Output of a DFT surrogate for possibly hypothetical materials:

[ML-r2SCAN with HSE06 band edges] orthorhombic O12Sc2W3, F_O defect (remark: further charges may be stable): (0/+1) CTL above the VBM = 4.28 eV
[ML-r2SCAN+rVV10] orthorhombic lithium triborate (100) with a trigonal SrMg2Bi2 (10-11) overlayer (remark: this method failed a lab check): interface separation energy = 0.60 J/m^2
[ML-LDA] tetragonal FeMgRu (No. 129): estimated energy gap = 0.00 eV
[ML-r2SCANh] Cr11Si9Sn24Sb6S19 (P42mc): heat of formation = -0.34 eV/atom
[ML-r2SCAN] monoclinic CoFeSe3(11-1) surface (No. 15): vacuum work function = 5.40 eV
[ML-r2SCAN] tetragonal Sn6TeV (No. 123): heat of formation = 0.04 eV/atom
[ML-r2SCAN] AuBe7P (P-3m1), (01-13) surface: surface energy σ = 0.83 J/m^2
[ML-G0W0 with spin-orbit coupling] hexagonal CaMnS4Si (No. 174): estimated energy gap = 3.45 eV
[ML-r2SCAN] cubic Nb6Sc3Te5 (No. 223): αV/3 at 300 K = 10.4 ppm/K
[an ML model of the study of a defect (r2SCAN+rVV10, against HSE06's band edges)] tetragonal AgGa4P3Se2 (No. 119), H_i defect (remark: further charges may be stable): formation energy of the defect with the Fermi level at mid-gap, under growth conditions that favour it = 1.72 eV
[ML-r2SCAN] Ca2Nb2O7 (C2/m): high-frequency dielectric constant = 3.40
[ML-r2SCAN] monoclinic AuLa4Ru(10-1) surface (No. 15): vacuum work function = 2.64 eV
[an ML model of the study of adsorption in HSE06+D4 (starting from r2SCAN's structures)] cubic AsGaPd(110) surface (No. 216): HSE06+D4 adsorption energy of chlorine = -0.88 eV
[ML-r2SCAN+rVV10 with HSE06 band edges] CuAu(101) on HfO2(210) (polar orthorhombic hafnia structure): Schottky barrier to the conduction band = 2.97 eV
[ML-r2SCAN] orthorhombic MgN4Ta2 (No. 63): hole effective mass mh* = 0.83 m0
[ML-r2SCAN+rVV10] NaCl-type potassium iodide (110) with a double perovskite tricalcium tungstate (10-1) overlayer (remark: this method failed a lab check): interface separation energy = 0.61 J/m^2
[ML-r2SCAN] Nb2Co6B (Fm-3m): estimated energy gap = 0.00 eV
[an ML model of a dielectric-dependent hybrid+SOC] β-Ga1.5In0.5O3/β-Ga0.5Al1.5O3 interface grown on β-Ga2O3(001) (remark: this method failed a lab check): valence-band offset (first layer minus the second layer) = 0.42 eV
[an ML model of a dielectric-dependent hybrid+SOC] Ba0.5Sr0.5Ti0.5Ge0.5O3/Pb0.5Sr0.5TiO3 interface grown on KTa0.5Nb0.5O3(001) (remark: this method failed a lab check): conduction-band offset (second layer minus the first layer) = -0.93 eV
[ML-r2SCAN] tetragonal Ag2BaF2SrTe2 (No. 99) (remark: without LO-TO splitting): top zone-centre optical mode = 242 cm-1
[ML-r2SCAN] MnFeCo3Ni (Immm): resistivity ρ at 300 K = 5.9 μΩ·cm
[ML-r2SCAN] orthorhombic GeSc4Se3 (No. 58) (remark: without LO-TO splitting): top zone-centre optical mode = 279 cm-1
[ML-r2SCAN] glassy Sc–La–Bi–O (18.4 at.% Sc, 16.4 at.% La, 5.2 at.% Bi and 60 at.% O) (remark: a learned potential made the glass): static dielectric constant = 24.0
[ML-r2SCAN] monoclinic As2Mo3Nb20Sb6W (No. 6): estimated energy gap = 0.00 eV
[ML-r2SCAN] TiSiAg2S4 (Cc), neutral Ag vacancy, Ag-rich: formation enthalpy = 0.16 eV
[ML-r2SCAN] CaThV2O8 (I-4m2): high-frequency dielectric constant = 3.94
[ML-r2SCAN+rVV10] tetragonal AuGe3In3Sn9(110) surface (No. 123): surface energy σ = 0.57 J/m^2
[ML-r2SCAN] tetragonal Be4N4Th (No. 131), V_N^{0} defect, in the nitrogen-rich limit: formation enthalpy = 3.98 eV
[ML-r2SCAN] trigonal AlAsCaCdSi (No. 156): Tr(κL)/3 of the isotopically pure material at 300 K (BTE, r2SCAN functional) = 4.2 W/(m·K)
[ML-r2SCAN+rVV10 with HSE06 band edges] orthorhombic strontium hafnate (001)/cubic boron phosphide (110) stack: valence-band offset (film minus the substrate) = -3.70 eV
[ML-r2SCAN+rVV10 and HSE06] monoclinic C2MnN2S2 (No. 12): high-frequency dielectric constant = 3.83
[ML-r2SCAN] amorphous Al75B17Si6Ni2 oxide (remark: a learned potential made the glass): static dielectric constant = 7.43